La₃AlO₆ (space group Cmc2₁, #36), Fe at the Al position by ML-r2SCAN with HSE06 band edges (remark: further charges may be stable) -> (-/0) CTL above the VBM 4.01 eV
SrMg(CO₃)₂ (space group R3̄c, #167), Li at the Sr position by ML-DD-RSH-CAM (remark: further charges may be stable) -> (-/0) CTL above the VBM 2.49 eV